Surrogate-model predictions

crystal  theory  remark  work of separation [J/m2]
CaCu5-type ThIr5(10-10) grown on monoclinic tantalum oxynitride (111)  estimated r2SCAN+rVV10  this method failed a lab check: work of separation  2.46
I4/mmm Sr4P2O(101) on P21/c ZrO2(110)  estimated r2SCAN+rVV10  -  1.48
I-4 ZnGa2Te4(001) on R-3m NaRhO2(10-14)  estimated r2SCAN+rVV10  -  1.17
orthorhombic Hf3AlN(001) grown on orthorhombic phosphorus(010)  estimated r2SCAN+rVV10  this method failed a lab check: work of separation  2
fcc silver(100) grown on cubic cadmium fluoride (111)  estimated r2SCAN+rVV10  this method failed a lab check: work of separation  0.71
I41md NbP(103) on F-43m ZnSe(110)  estimated r2SCAN+rVV10  this method failed a lab check: work of separation  0.66
β′-TaRu(101) grown on cubic cobalt disilicide (110)  estimated r2SCAN+rVV10  -  4.63
tetragonal yttrium tetraboride (100) grown on fcc gold(100)  estimated r2SCAN+rVV10  -  2.77
P63/mmc Nb4AlC3(0001) on Im-3m Na(110)  estimated r2SCAN+rVV10  -  1.36
monoclinic aluminum niobate (001) grown on cubic sodium chloride (100)  estimated r2SCAN+rVV10  -  0.34
CuPd(110)/yttrium tantalate (010)  estimated r2SCAN+rVV10  this method failed a lab check: a work of adhesion's change between two substrates  0.96
C15 HfMo2(100) grown on C15 LuIr2(100)  estimated r2SCAN+rVV10  -  6.38
fcc copper(100) grown on CsCl-type HoHg(111)  estimated r2SCAN+rVV10  -  2.63
cubic YZn(100) grown on tetragonal barium orthoplumbate (112)  estimated r2SCAN+rVV10  this method failed a lab check: work of separation  3.47
rhombohedral bismuth(01-12) grown on trigonal silica(10-10)  estimated r2SCAN+rVV10  this method failed a lab check: work of separation  1.25
trigonal Cs2PtC2(10-10) grown on tetragonal copper gallium sulfide (110)  estimated r2SCAN+rVV10  -  0.44